These calculated values have been blurred a little, so none is exact

Calculations on Si replacing a Ge atom beside a Hf atom occupying a Ge site in hexagonal GeO2 with approximate HSE06 yield a E(+1/0) − E_VBM of 0.14 eV.
With approximate HSE06, we obtain for Ge on Si's site next to Ge on Si's site in silicon a binding energy (positive if they attract) (Fermi level at mid-gap) of -0.26 eV.